Machine-learning estimates, not calculations

crystal	symmetry	case	theory	result
theta-Al2O3	-	Cl_O substitution paired with a Si_Al substitution	estimated HSE06	pair binding energy at total charge +2 -0.64 eV
zircon-type ZrSiO4	-	N_i defect and the Cd-on-Zr substitution side by side	ML-predicted HSE06	pair binding energy at total charge -1 1.48 eV
InGaZnO4	P2/m	Ti substituting for Zn as a nearest neighbour of one Y atom in place of a host In atom, an ordered alloy	ML-HSE06	neutral binding energy 0.1 eV
zinc-blende GaAs	-	complex of a Si_Ga substitution and a Li interstitial	ML-estimated HSE06	binding energy (positive if they attract) (between neutral defects) -0.13 eV
anatase TiO2	-	complex of substitutional Hf on the Ti sublattice and Mg in place of one Ti atom	estimated HSE06	defect-pair binding energy for Hf_Ti(0) + Mg_Ti(0) → Hf_Ti–Mg_Ti(0) 0.06 eV
rutile SnO2	P42/mnm	single H interstitial and La occupying one Sn site on neighbouring sites	ML-HSE06	binding energy (positive if they attract) (between neutral defects) 2.91 eV
CaF2	Fm-3m	single Ga atom replacing Ca adjacent to substitutional P on the Ca site	ML-HSE06	energy released by the reaction Ga_Ca(-1) + P_Ca(-1) → Ga_Ca–P_Ca(-2) 1.73 eV
zinc-blende InP	-	P vacancy paired with a Na interstitial	estimated HSE06	energy released by the reaction v_P(-1) + Na_i(+1) → v_P–Na_i(0) 0.66 eV
zinc-blende GaSb	F-43m	nearest-neighbour configuration of Si at a site normally held by Ga and the Cu_Ga substitutional defect	ML-estimated HSE06	binding energy (positive if they attract) (between neutral defects) 0.97 eV
SiGe, ordered as zinc blende (the real alloy is random)	-	complex of substitutional Bi on the Ge site and substitutional Sb on the Si site at nearest-neighbour separation	ML-estimated HSE06	pair binding energy at total charge +2 -0.43 eV
rock-salt MgO	-	1NN complex of Ca at a site normally held by Mg with one N atom in place of a host O atom	surrogate HSE06	complex binding energy for total charge -1 -0.04 eV
wurtzite BeO	-	complex of an In atom occupying a Be site and Sc at a Be site	ML-estimated HSE06	binding energy, neutral complex from neutral partners 2.6 eV
α-SnO	P4/nmm	Y at a site normally held by Sn paired with Hf on the Sn sublattice at nearest-neighbour distance	ML-HSE06	neutral-state association energy 0.03 eV
monoclinic ZrO2	-	complex of substitutional Ti on the Zr sublattice and interstitial Cu	ML-HSE06	binding energy with the Fermi level at mid-gap 0.39 eV
zinc-blende ZnSe	F-43m	complex of Na on the Zn sublattice and Li at a site normally held by Zn at nearest-neighbour separation	ML-estimated HSE06	binding energy (positive if they attract) (Li_Zn(-1) + Na_Zn(-1) → Li_Zn–Na_Zn(-2)) -0.39 eV
wurtzite ZnO	-	In on Zn's site next to interstitial F	ML-estimated HSE06	E_B (neutral) 2.65 eV
CuAu-I ordered InGaAs2	P-4m2	Zr on In's site next to interstitial H, an ordered alloy	ML-predicted HSE06	association energy for Zr_In(+1) + H_i(+1) → Zr_In–H_i(+2) -0.23 eV
tungstenite (WS2)	P63/mmc	Fe_W-C_i pair	estimated HSE06	binding energy at E_F = the valence band's top 0.75 eV
3C-SiC	-	Br on C's site next to O on C's site	surrogate HSE06	binding energy of the +2 complex 0.58 eV
HfZrO4	Pc	As on Zr's site next to Ga on Hf's site, an ordered alloy	surrogate HSE06	defect-pair binding energy for As_Zr(+1) + Ga_Hf(+1) → As_Zr–Ga_Hf(+2) 0.38 eV
diamond cubic Si	Fd-3m	complex of a Cl atom at an interstitial site and a Fe_i interstitial	ML-HSE06	binding energy associated with Cl_i(0) + Fe_i(0) → Cl_i–Fe_i(0) 0.7 eV
c-In2O3	-	complex of C substituting for O and an extra N atom between lattice sites at nearest-neighbour separation	estimated HSE06	pair binding energy at total charge +5 2.17 eV
h-BN	P63/mmc	Ca substituting for B and As at a site normally held by N side by side	ML-predicted HSE06	binding energy of the -1 complex 0.3 eV
ceria (CeO2)	-	first-neighbour pair formed by Cl at a site normally held by O and substitutional Sr on the Ce site	ML-HSE06	reaction energy gain for Cl_O(+1) + Sr_Ce(0) → Cl_O–Sr_Ce(+1) 1.02 eV
β-Si3N4	-	nearest-neighbor pair of a beryllium atom at an interstitial site and oxygen in place of one nitrogen atom	estimated HSE06	binding energy of the -3 complex 1.79 eV
wurtzite AlN	-	Mn on the Al sublattice as a nearest neighbour of Zn occupying one Al site	surrogate HSE06	binding energy of the pair in charge state -2 -0.53 eV
HfSiO4	I41/amd	vacancy on the Si sublattice with substitutional Ge on the Si site as its nearest neighbour	ML-estimated HSE06	binding energy (attraction positive) for Ge_Si(0) + v_Si(-4) → Ge_Si–v_Si(-4) 0 eV
β-Ga2O3	-	B_Ga-Be_i complex	ML-HSE06	binding energy (positive if they attract) (Fermi level at the host's own trapped hole's level) 0.48 eV
Ge-I	-	In on Ge's site next to interstitial K	surrogate HSE06	binding energy (positive if they attract) (Fermi level at mid-gap) 0.43 eV
3C-GaP	-	extra Cr atom between lattice sites adjacent to a single As atom replacing Ga	ML-predicted HSE06	binding energy (positive if they attract) (between neutral defects) 0.81 eV
alpha-quartz GeO2	P3121	nearest-neighbour configuration of substitutional S on the O site and the Ni_i defect	ML-HSE06	binding energy at E_F = the host's own trapped hole's level -2.25 eV
wurtzite GaN	-	single In atom replacing Ga and one Y atom in place of a host Ga atom side by side	surrogate HSE06	pair binding energy (In_Ga(0) + Y_Ga(0) → In_Ga–Y_Ga(0)) -0.05 eV